Sc16Sn3BiIr2 (No. 105) | ML-r²SCAN | formation enthalpy -0.58 eV per atom
Al8O5(BO4)(BO3)3 (No. 8) | ML-r2SCAN+rVV10 | formation enthalpy -3.09 eV per atom
CoSnTe (No. 10) | ML-r2SCAN+rVV10 | formation enthalpy -0.07 eV per atom
Sc2Ti4Zn3Cr3 (Cmmm) | ML-r²SCAN | formation enthalpy -0.08 eV per atom